Compound, Space group, Functional, Maximum energy harvesting figure of merit [GPa]
PdTaSb, F-43m, ML-r2SCAN, 0.6
CaZnGe2As4, I-4, ML-r2SCAN, 7.7
TiFe3Bi3CuO12, R3, ML-r2SCAN+U and HSE06, 30.5
Zn4B6O12S, I-43m, ML-r2SCAN, 0.0
AlCoLa3S7, P63, ML-r2SCAN and HSE06, 7.5
In2MgTe2Se2, C2, ML-r2SCAN+rVV10 and r2SCAN, 0.5
Ge4OF6, C2221, ML-r2SCAN, 1.3
Ga2AuCuS4, I-4, ML-r2SCAN and HSE06, 0.9
MgCaBaP2, Cmc21, ML-r2SCAN, 4.1
SnZnSr2S5, P21, ML-r2SCAN, 0.9
ZnCu2SiSe3S, Cm, ML-r2SCAN, 0.0
Ge4Zr3PtO12, Pm, ML-r2SCAN, 7.2
Cd4CaO5, P3m1, ML-r2SCAN, 20.9
Cd7ZnSe8, P1, ML-r2SCAN and HSE06, 0.8
AlYS3, Pm, ML-r2SCAN+rVV10 and r2SCAN, 1.5
Zr3HfS4O4, F-43m, ML-r2SCAN, 0.4